Surrogate-model predictions

| compound | space group | case | theory | remark | result |
|---|---|---|---|---|---|
| wurtzite GaN | P63mc | nitrogen-vacancy-assisted migration of nitrogen-site bromine, 3+ charge state | ML-estimated DFT-HSE06 | - | migration barrier 4.1 eV |
| zircon-type ZrSiO4 | - | Mg(Zr)-Re(Zr) associate | ML-DFT-HSE06 | - | binding energy Eb (positive means attraction) for (Mg(Zr)-Re(Zr))^× from Mg(Zr)′′ + Re(Zr)^•• 1.23 eV |
| bixbyite In2O3 | - | Ni(In)-Fe(i) associate | ML-predicted DFT-HSE06 | shallow levels aren't counted | donor ionization energy (0/1+) 0.2 eV |
| 3C-SiC | F-43m | Ge on Si's site next to interstitial H | ML-DFT-HSE06 | - | binding energy Eb (positive means attraction) for neutral defects 0.13 eV |
| zinc-blende CdTe | F-43m | Be(i)-Li(i) associate | surrogate DFT-HSE06 | - | binding energy Eb (positive means attraction) for neutral defects 0.25 eV |
| tetragonal TiSrO3 | I4/mcm | Al(Sr)-Ge(Ti) associate | ML-predicted DFT-HSE06 | - | binding energy Eb (positive means attraction) for (Al(Sr)-Ge(Ti))^• from Al(Sr)^• + Ge(Ti)^× -0.06 eV |
| zinc-blende ZnS | F-43m | sulfur-vacancy-assisted migration of sulfur-site arsenic, 1- charge state | ML-DFT-r2SCAN | - | migration barrier 2.68 eV |
| 2H-MoS2 | P63/mmc | Al(Mo)-Li(Mo) associate | surrogate DFT-HSE06 | - | binding energy Eb (positive means attraction) for neutral defects 1.05 eV |
| h-BN | P63/mmc | P(N)-Cl(i) associate | ML-DFT-HSE06 | - | binding energy Eb (positive means attraction) for EF at midgap 1.08 eV |
| zinc-blende SiGe | F-43m | Au on Si's site next to Se on Si's site, an ordered alloy | estimated DFT-HSE06 | - | binding energy Eb (positive means attraction) for (Au(Si)-Se(Si))′ from Au(Si)′ + Se(Si)^× 0.83 eV |
| Cu2O | Pn-3m | Mg on Cu's site next to Ti on Cu's site | estimated DFT-HSE06 | shallow levels aren't counted | transition level ε(1+/2+) measured from the VBM 1.07 eV |
| beta-Ga2O3 | - | Ba(Ga)-Li(Ga) associate | ML-predicted DFT-HSE06 | - | binding energy Eb (positive means attraction) for (Ba(Ga)-Li(Ga))′ from Ba(Ga)′ + Li(Ga)^× 1.81 eV |
| diamond cubic Si | Fd-3m | silver substitutional complexed with a vanadium interstitial | surrogate DFT-HSE06 | - | binding energy Eb (positive means attraction) for EF at the VBM 0.9 eV |
| alpha-Al2O3 | R-3c | Fe(Al)-Cl(i) associate | surrogate DFT-HSE06 | - | binding energy Eb (positive means attraction) for neutral defects 0.94 eV |
| Y3Al5O12 | Ia-3d | Cr migration by the interstitial mechanism, garnet, charge +2 | ML-DFT-HSE06 | - | migration barrier 0.93 eV |
| baddeleyite-type HfO2 | - | Si(Hf)-Li(i) associate | ML-DFT-HSE06 | shallow levels aren't counted | acceptor ionization energy (1-/0) 4.63 eV |
| hcp Ru | P63/mmc | ruthenium-vacancy-assisted migration of ruthenium-site barium | surrogate DFT-r2SCAN | - | migration barrier 2.8 eV |
| wurtzite AlN | - | Ti(Al)-Na(i) associate | estimated DFT-HSE06 | - | binding energy Eb (positive means attraction) for (Ti(Al)-Na(i))^• from Ti(Al)^× + Na(i)^• 0.3 eV |
| 2H-WSe2 | P63/mmc | Mg(W)-N(Se) associate | surrogate DFT-HSE06 | shallow levels aren't counted | transition level ε(3-/2-) measured from the VBM 1.19 eV |
| zinc-blende InP | - | B(In)-Te(P) associate | ML-estimated DFT-HSE06 | - | binding energy Eb (positive means attraction) for (B(In)-Te(P))^• from B(In)^× + Te(P)^• 0.25 eV |
| bixbyite Y2O3 | - | Al(Y)-Fe(Y) associate | surrogate DFT-HSE06 | - | binding energy Eb (positive means attraction) for EF at midgap 0.29 eV |
| rutile SnO2 | P42/mnm | migration of the hydrogen interstitial, 1- charge state | ML-estimated DFT-HSE06 | - | migration barrier 0.68 eV |
| hafnium zirconium oxide HfZrO4 | Pc | N(O)-Y(Hf) associate, atomically ordered alloy | ML-predicted DFT-HSE06 | - | binding energy Eb (positive means attraction) for EF at midgap -0.38 eV |
| Si2N2O | Cmc21 | O on N's site next to a vacancy of O | ML-predicted DFT-HSE06 | - | binding energy Eb (positive means attraction) for neutral defects 0.88 eV |